Calculated results with some random noise added

Calculations on a complex of Sn on the Ga site and a vacant Ga site in beta-Ga2O3 with approximate HSE06 (remark: Sn_Ga–v_Ga can rearrange into a lower defect; v_Ga can rearrange into a lower defect) yield a defect-pair binding energy for Sn_Ga(+1) + v_Ga(-3) → Sn_Ga–v_Ga(-2) of 1.38 eV. With approximate HSE06, we obtain for the 1NN complex of substitutional Si on the Zn site with Li on the Zn sublattice in wurtzite ZnO (P63mc) (remark: Li_Zn probably holds its hole too weakly here) a binding energy (positive if they attract) (Fermi level at the conduction band's bottom) of 1.27 eV. With approximate HSE06, we obtain for In on Ga's site next to a vacancy of Ga in wurtzite GaN (P63mc) (remark: In_Ga–v_Ga can rearrange into a lower defect) an energy gain upon In_Ga(0) + v_Ga(-3) → In_Ga–v_Ga(-3) of -0.03 eV. Calculations on nitrogen in place of one selenium atom next to a V_Se vacancy in 2H-WSe2 (P63/mmc) with approximate HSE06 yield a binding energy (attraction positive) for N_Se(-1) + v_Se(0) → N_Se–v_Se(-1) of 0.04 eV. Calculations on a nearest-neighbor pair of beryllium on the gallium site and boron at a gallium site in zinc-blende GaAs with approximate HSE06 yield a binding energy, neutral complex from neutral partners of 0.09 eV. Calculations on one P atom in place of a host C atom as a nearest neighbour of the V_Si defect in 4H-SiC (P63mc) with approximate HSE06 (remark: P_C–v_Si(0) can rearrange into a lower defect; P_C–v_Si can rearrange into a lower defect; v_Si can rearrange into a lower defect) yield a binding energy in the neutral charge state of 5.09 eV. With approximate HSE06, we obtain for S at a Si site paired with a Sn atom occupying a Si site in diamond cubic Si (Fd-3m) a binding energy of the complex formed via S_Si(+2) + Sn_Si(0) → S_Si–Sn_Si(+2) of 0.57 eV. Calculations on the Sr_Hf-Y_Zr pair in Hf0.5Zr0.5O2 in hafnia's polar orthorhombic form, with Hf and Zr in alternate (001) planes with approximate HSE06 yield a binding energy (positive if they attract) (Sr_Hf(-2) + Y_Zr(-1) → Sr_Hf–Y_Zr(-3)) of 0.04 eV. With approximate HSE06, we obtain for Ag on Zn's site next to Na on Zn's site in zinc-blende ZnS an energy released by the reaction Ag_Zn(0) + Na_Zn(-1) → Ag_Zn–Na_Zn(-1) of 0.17 eV. With approximate HSE06, we obtain for the P_Si-P_Si complex in zircon-type ZrSiO4 an association energy for P_Si(-1) + P_Si(-1) → P_Si–P_Si(-2) of -0.41 eV. Calculations on a complex of an Ag atom occupying a Cd site and Cl in place of one Te atom in zinc-blende CdTe with approximate HSE06 yield a binding energy (attraction positive) for Ag_Cd(-1) + Cl_Te(+1) → Ag_Cd–Cl_Te(0) of 0.11 eV. Calculations on substitutional Ti on the Si sublattice paired with a missing Si atom in beta-Si3N4 with approximate HSE06 (remark: Ti_Si–v_Si(-4) may not be converged; Ti_Si–v_Si can rearrange into a lower defect; v_Si(-4) may not be converged; v_Si can rearrange into a lower defect) yield a defect-pair binding energy for Ti_Si(0) + v_Si(-4) → Ti_Si–v_Si(-4) of 1.57 eV. With approximate HSE06, we obtain for a nearest-neighbor pair of substitutional Ta on the Hf sublattice and a Sr_Hf substitution in polar orthorhombic HfO2 (remark: some electrons of Sr_Hf–Ta_Hf(-6) may be the host's own; Sr_Hf–Ta_Hf(-6) may not be converged; some electrons of Ta_Hf(-4) may be the host's own) a binding energy (positive if they attract) (Sr_Hf(-2) + Ta_Hf(-4) → Sr_Hf–Ta_Hf(-6)) of -0.29 eV. With approximate HSE06, we obtain for substitutional Y on the Ca site immediately neighbouring O occupying one F site in CaF2 (Fm-3m) (remark: the host may rearrange around O_F–Y_Ca(-2); the host may rearrange around Y_Ca(-1)) a charge-conserving binding energy for O_F(-1) + Y_Ca(-1) → O_F–Y_Ca(-2) of 0.09 eV. With approximate HSE06, we obtain for a complex of a C_O substitution and Ti replacing a Zr atom in monoclinic ZrO2 (remark: the host may rearrange around C_O–Ti_Zr(+6); C_O–Ti_Zr(+6) may not be converged; C_O(+6) may not be converged) a pair binding energy (C_O(+6) + Ti_Zr(0) → C_O–Ti_Zr(+6)) of 0.71 eV. Calculations on Si at a Ga site beside Cd in place of one Ga atom in zinc-blende GaP with approximate HSE06 yield a binding energy in the neutral charge state of 2.77 eV. With approximate HSE06, we obtain for B on the Si sublattice as a nearest neighbour of substitutional B on the Si site in orthorhombic Si2N2O a binding energy at E_F = mid-gap of -0.96 eV. With approximate HSE06, we obtain for C on the N site next to a vacant B site in cubic BN (remark: C_N–v_B can rearrange into a lower defect) a binding energy (positive if they attract) (C_N(-1) + v_B(-1) → C_N–v_B(-2)) of 0.75 eV. Calculations on H at an interstitial site directly beside a single Sn atom replacing Ge in zinc-blende SiGe (an ordered alloy) with approximate HSE06 (remark: Sn_Ge–H_i(+1) can rearrange into a lower defect; Sn_Ge(0) can rearrange into a lower defect) yield a reaction energy gain for Sn_Ge(0) + H_i(+1) → Sn_Ge–H_i(+1) of 0.14 eV. With approximate HSE06, we obtain for substitutional Ti on the Mg sublattice paired with the Mg vacancy in rock-salt MgO a binding energy (positive if they attract) (Ti_Mg(+2) + v_Mg(-1) → Ti_Mg–v_Mg(+1)) of 1.06 eV. Calculations on the Zr-on-Si substitution paired with a vacancy on the O sublattice at nearest-neighbour distance in α-quartz SiO2 with approximate HSE06 yield a fixed-charge binding energy (q = 0) of 0.09 eV. Calculations on substitutional Ga on the Al site paired with a vacancy left by a missing Al atom at nearest-neighbour distance in alpha-Al2O3 (R-3c) with approximate HSE06 (remark: Ga_Al–v_Al(+3) can rearrange into a lower defect; Ga_Al–v_Al can rearrange into a lower defect; v_Al(+2) can rearrange into a lower defect; the host may rearrange around v_Al(+2); v_Al can rearrange into a lower defect) yield a fixed-charge binding energy (q = +3) of -0.25 eV. Calculations on Hf substituting for La and the Hf_La substitutional defect on neighbouring sites in hexagonal La2O3 (P-3m1) with approximate HSE06 yield a binding energy with the Fermi level at the host's own trapped hole's level of 0.45 eV. Calculations on the Y vacancy and F substituting for O on neighbouring sites in cubic Y2O3 (Ia-3) with approximate HSE06 (remark: the host may rearrange around F_O–v_Y(+2); the host may rearrange around v_Y(+1)) yield a charge-conserving binding energy for F_O(+1) + v_Y(+1) → F_O–v_Y(+2) of 0.37 eV.